Machine-learning estimates, not calculations

Calculations on a film of orthorhombic NiSi(111) on face-centered cubic Pb(111) with estimated r²SCAN+rVV10 yield a work of separation of 2.07 J/m². With estimated r²SCAN+rVV10, we obtain for the rock salt-type NaF(110)–Sn(100) interface (remark: this method failed a lab check: a work of adhesion's change between two substrates) a work of separation of 0.37 J/m². Calculations on a film of hexagonal Ho(0001) on tetragonal TaP(103) with estimated r²SCAN+rVV10 yield a work of separation of 3.35 J/m². Calculations on a film of monoclinic Nb2Se3(10-1) on orthorhombic HfGeTe4(010) with estimated r²SCAN+rVV10 (remark: this method failed a lab check: work of separation) yield a work of separation of 0.25 J/m².